Rough figures, taken from calculations and perturbed at random.

Question: For ZnSiAs2(110)/BaF2(110), what is the hole barrier from ZnSiAs2 into BaF2 in approximate r2SCAN+rVV10 with HSE06 band edges? Answer: about 3.58 eV.
For reference, the approximate r2SCAN+rVV10 with HSE06 band edges hole barrier from Al2O3 into GeTe for rhombohedral Al2O3(0001)/cubic GeTe(111) is -4.13 eV.
Applied to Ca2GeO4(100)/As2Se3(010), approximate r2SCAN+rVV10 with HSE06 band edges gives the hole barrier from Ca2GeO4 into As2Se3 as about -1.26 eV.
Approximate r2SCAN+rVV10 with HSE06 band edges puts the hole barrier from ErAuSn into RbBr for ErAuSn(100)/RbBr(100) (remark: 4f levels left out) at 5.21 eV.
As for InP(111)B/GaGeTe(0001), the hole barrier from InP into GaGeTe with approximate r2SCAN+rVV10 with HSE06 band edges comes out at -0.57 eV.
